Learned estimates of DFT results for known or invented materials

At the ML-r2SCAN level, Al1 Ni4 P3 Tm2 [P-4m2] shows a calculated density of 8.16 g/cc.

At the ML-r2SCAN level, cesium tetrabromomercurate(II) [P21/c] shows a calculated density of 4.56 g/cc.